Output of a DFT surrogate (not simulated directly)

## 1L-ZrSe₂/CoSi₂ (110) interface
ML-r²SCAN+rVV10 results
ideal work of separation (unrelaxed): 0.8 J m⁻²

## Er₄H₄SeS₃O₄ (P4/nmm, No. 129)
ML-r2SCAN results
ε∞ (r2SCAN): 5.3

## bilayer TaC4O4Cl(H2O)2
ML-r²SCAN+rVV10 results
remark: this method failed a lab check
work of separation W_sep: 0.33 J m⁻²

## glassy Ge₃₉Se₃₅Te₂₁Si₅
ML-r²SCAN+rVV10 results
remark: a learned potential made the glass
elastic modulus (E): 24 GPa

## Fm-3m PbSe (100)/I4/mmm Ba₂ZrO₄ (001) interface, coincidence cell 2
ML-r²SCAN+rVV10 results
remark: this method failed a lab check
W_sep: 0.6 J m⁻²

## Cs₂Cu₂ThS₄ (C2/m, No. 12)
an ML model of an optimally tuned hybrid with spin-orbit coupling results
estimated E_gap: 2.3 eV

## GeBiLiSeS2 (C2)
ML-r2SCAN results
conduction-band effective mass: 0.4 m₀

## Ta₂Ge₃(100) (Cmcm, No. 63)
an ML model of the study of adsorption in HSE06 (starting from r²SCAN+rVV10's structures) results
hybrid-DFT (HSE06) adsorption energy for *H: -0.3 eV

## Ca₃Au₂In₃ (Cccm, No. 66)
ML-r2SCAN results
ωp: 4.2 eV

## ZnGa₂GeAs₄ (I-42m, No. 121), As vacancy
ML-DD-RSH-CAM results
remark: further charges may be stable
ε(0/−1) − Ev: 0.7 eV

## zinc metal (Fd-3m, No. 227), dilute limit of Au doping
ML-r2SCAN results
heat of solution with respect to the pure elemental solute: -0.1 eV

## Sr (001) on top of MoO₃ (100)
ML-r²SCAN+rVV10 results
remark: this method failed a lab check
W_sep: 3.2 J m⁻²

## TiIr₃ (I4/mmm, No. 139)
ML-r2SCAN results
electron-phonon resistivity at 300 K: 16 μΩ-cm

## Li₁₈Ce₆Sc₅U₃NbN₂₂ (P1, No. 1)
ML-r2SCAN results
bulk elastic modulus: 107 GPa

## GaZr₄Se₈ (R-3m, No. 166)
ML-r2SCAN results
G-modulus: 21 GPa

## HfGa₂(101) (I4₁/amd, No. 141)
ML-r2SCAN results
surface energy: 1.4 J m⁻²